Output of a DFT surrogate (not calculations).

With ML-r2SCAN+rVV10, we obtain for tetragonal BaSrTi2O6 (100) [perovskite (110)]/cubic GeTe (100) (remark: this method failed a lab check) a separation work of 0.64 J/m².